Properties predicted by machine learning for possibly hypothetical materials (not first-principles results).

ML-r²SCAN+U run on Li2CrF6 [P21/c, no. 14] (remark: without LO-TO splitting) finished: highest Γ-point phonon frequency = 657 cm^-1
ML-DFT-HSE06 run on YLaGaAlO6 [P-1] (remark: without LO-TO splitting) finished: highest Γ-point phonon frequency = 740 cm^-1
ML-r²SCAN+rVV10 run on Na2Zn2AsN [Ccc2, no. 37] (remark: without LO-TO splitting) finished: highest Γ-point phonon frequency = 606 cm^-1
ML-r²SCAN+rVV10 run on MgF5 [C2/c] (remark: without LO-TO splitting) finished: highest Γ-point phonon frequency = 803 cm^-1
ML-r²SCAN+rVV10 run on TeBr2 [P1, no. 1] (remark: without LO-TO splitting) finished: highest Γ-point phonon frequency = 206 cm^-1
ML-DFT-HSE06 run on Ti3SiTcSn2O14 [P63/m, no. 176] (remark: without LO-TO splitting) finished: highest Γ-point phonon frequency = 945 cm^-1
ML-DFT-r2SCAN run on TiZn2SnTe2O12 [Ibam, no. 72] (remark: without LO-TO splitting) finished: highest Γ-point phonon frequency = 813 cm^-1
ML-DFT-r2SCAN run on RaSiF6 [F-43m] (remark: without LO-TO splitting) finished: highest Γ-point phonon frequency = 735 cm^-1